Values estimated by a neural network for known or invented materials (not calculations)

1. intermetallic CsLuAu2Zr2 in P63/mmc: ML-DFT-r2SCAN predicted energy gap 0.00 eV
2. Hf3RhSi3 in Cmcm: ML-DFT-r2SCAN predicted energy gap 0.00 eV
3. tungsten titanium aluminum boride WTiAlB2 in Cmcm: ML-DFT-r2SCAN predicted energy gap 0.00 eV
4. Pd2GeP in R-3m: ML-r2SCAN+rVV10 predicted energy gap 0.00 eV